At the ML-r²SCAN level, Al4Zn8AgRh (I-4) shows a solar absorptance of an opaque sample of 30 %. According to ML-r²SCAN, Sc3Mg4Ni4 (Immm) has a solar absorptance of an opaque sample of 34 %.